Estimates from a network trained on simulations for possibly hypothetical materials

1. ZnTiTa2O8 (zinc titanium tantalum oxide) (P2, no. 3): ML-DFT (r2SCAN) shear modulus 74 GPa
2. Li6MgZn2Si3O12 (P4/m, no. 83): ML-r2SCANh electronic permittivity 2.60
3. Nb2O5(111) covered by TiAl(101): ML-r2SCAN+rVV10 (remark: this method failed a lab check) work of separation 2.19 J/m²
4. non-crystalline Fe-Co-Ta-Si (33 at.% Co, 16 at.% Ta and 13 at.% Si, balance Fe): ML-DFT (r2SCAN) (remark: a learned potential made the glass) density 9.81 g/cm³
5. Pd9Si2Sb (I-4m2, no. 119): ML-r2SCAN, quasi-harmonic to first order mean linear thermal expansion at 300 K by r2SCAN 13.5 10⁻⁶/K
6. intermetallic V10Zn3Ga3 (P4/mmm, no. 123), vanadium vacancy (Vac_V) diffusion, path: the easiest: ML-r2SCAN on a learned potential's paths migration barrier 0.89 eV
7. InAlP2(110) covered by ZrPt3: ML-r2SCAN with HSE06 band edges (remark: this method failed a lab check) electron barrier 1.07 eV
8. FePt(101) contact to t-ZrO2(100): ML-r2SCAN+rVV10 with HSE06 band edges (remark: this method failed a lab check) electron barrier 1.81 eV
9. AuBa on amorphous Al2O3 with 2 O/nm² between them: ML-DFT (r2SCAN) (remark: a learned potential made the glass; this method failed a lab check) effective work function 3.31 eV
10. GaScSb2 (gallium scandium antimonide) (P-4m2, no. 115): ML-HSEsol static dielectric constant 14.6
11. BaSrGe3 (barium strontium germanide) (Cmcm, no. 63), (112) surface plane: ML-DFT (r2SCAN) adsorption energy of C by r2SCAN 3.54 eV
12. AcOF (P-1): ML-DFT (r2SCAN) electronic permittivity 3.24